Machine-learning estimates, not calculations

According to estimated r²SCAN+rVV10, the I222 Ag2BaSnS4(001)/Fm-3m KCl(100) interface has an ideal work of separation (W_sep) of 0.22 J/m^2.
According to estimated r²SCAN+rVV10, the F-43m CdS(111)B/P-3m1 Nd2O2Se(0001) interface has an ideal work of separation (W_sep) of 0.82 J/m^2.
According to estimated r²SCAN+rVV10, the Fm-3m InTe(110)/P63/mmc Re(10-11) interface has an ideal work of separation (W_sep) of 2.48 J/m^2.
According to estimated r²SCAN+rVV10, the Ir(111)/BN(0001) (layered boron nitride structure) interface (remark: this method failed its lab check) has a separation work of 0.44 J/m^2.
At the estimated r²SCAN+rVV10 level, the P63/mmc TiSe(10-10)/Fd-3m LaNi2(110) interface shows an ideal work of separation (W_sep) of 1.9 J/m^2.
According to estimated r²SCAN+rVV10, the F-43m ZnTe(100)/R-3m TlBiS2(10-14) interface has an ideal work of separation (W_sep) of 0.64 J/m^2.
According to estimated r²SCAN+rVV10, the Cmcm Pd3Te2(010)/P21/c Pd7Se2(001) interface has an ideal work of separation (W_sep) of 2.31 J/m^2.
According to estimated r²SCAN+rVV10, Fm-3m Co2MnSi(111) on P63/mmc TiSe(10-10) has an ideal work of separation (W_sep) of 2.69 J/m^2.
At the estimated r²SCAN+rVV10 level, the P63/mmc Er(10-10)/I4/m Ta4N5(100) interface shows an ideal work of separation (W_sep) of 3.77 J/m^2.
At the estimated r²SCAN+rVV10 level, the Fm-3m YH2(111)/I4/mcm CoSn2(101) interface shows an ideal work of separation (W_sep) of 1.42 J/m^2.
At the estimated r²SCAN+rVV10 level, the I4/mcm Ta2B(211)/Fm-3m Al(111) interface shows an ideal work of separation (W_sep) of 3.85 J/m^2.
At the estimated r²SCAN+rVV10 level, the Fd-3m HfMo2(111)/P4/mmm FePt(100) interface shows an ideal work of separation (W_sep) of 4.88 J/m^2.
According to estimated r²SCAN+rVV10, P-6m2 WC(10-10) on Pnnm FeP2(101) (remark: this method failed a lab check: work of separation) has an ideal work of separation (W_sep) of 3.49 J/m^2.
According to estimated r²SCAN+rVV10, the P63/mmc Dy(0001)/I4/mcm CuAl2(101) interface has an ideal work of separation (W_sep) of 2.73 J/m^2.
At the estimated r²SCAN+rVV10 level, the C2/m Ga4GeO8(001)/P42/mnm MgH2(110) interface shows an ideal work of separation (W_sep) of 2.05 J/m^2.
According to estimated r²SCAN+rVV10, the P63/mmc Ti2GaN(0001)/I4/m Ga2Te5(121) interface (remark: this method failed a lab check: work of separation) has an ideal work of separation (W_sep) of 3.42 J/m^2.